Crystal & Symmetry & System & Method & Remark & Transition level above valence band (0/-1) [eV] \\
\hline
barium hydroxide bromide & Pnma & N$_{\mathrm{O}}$ defect & ML-r2SCAN with HSE06 band edges & further charges may be stable & 3.27 \\
BeZnSi$_{2}$P$_{4}$ & I$\bar{4}$ & Sb$_{\mathrm{Be}}$ defect & ML-r2SCAN with HSE06 band edges & further charges may be stable & 2.05 \\
Ca2NF & Fd-3m & C on N's site & ML-DFT-HSE06 & further charges may be stable & 2.06 \\
AgInTeS & Cc & Sb$_{\mathrm{In}}$ defect & ML-r2SCAN+rVV10 with HSE06 band edges & further charges may be stable & 1.24 \\
germanium(II) telluride & Pnma & v$_{\mathrm{Te}}$ defect & ML-r2SCAN+rVV10 with HSE06 band edges & further charges may be stable & 0.21 \\
BaSr$_{2}$MgSi$_{2}$O$_{8}$ & P$\bar{3}$m1 & Li$_{\mathrm{Sr}}$ defect & ML-DFT-HSE06 & further charges may be stable & 0.64 \\
Sr$_{4}$SbAsO & I4mm & C$_{\mathrm{As}}$ defect & ML-DFT-HSE06 & further charges may be stable & 0.95 \\
Cs$_{4}$In$_{2}$S$_{5}$ & P$\bar{1}$ & F$_{\mathrm{S}}$ defect & ML-DFT-HSE06 & further charges may be stable & 2.37 \\